The numbers that follow are not calculations or measurements: all are machine-learned estimates of what the specified method would give. Some random noise has been added.

The surrogate r2SCAN functional places the work of separation for a film of Au(001) on spinel-type MgGa2O4(001) with N at a dose of 2.9e14 cm^-2 at the interface (remark: not checked against measurements) at about 0.2 J/m².
The surrogate HSE06 number for the neutral-pair binding energy (positive when the pair is more stable than its separate neutral parts) of a complex of Bi occupying one O site and the B_i defect at nearest-neighbour separation in Y2O3 is 3.6 eV.
In the surrogate HSE06 description of an added Al atom on top of the layer and an added Ti atom on top of the layer side by side in monolayer MoS2, the binding energy (neutral pair relative to its separate neutral parts, positive if bound) is 0.82 eV.
Note that the surrogate r2SCAN minimum segregation energy (interface minus semiconductor interior, at the most favourable site) for the W/Ge(001) heterointerface hosting Sb at a site normally held by Ge (remark: an idealized interface) is -1.0 eV.
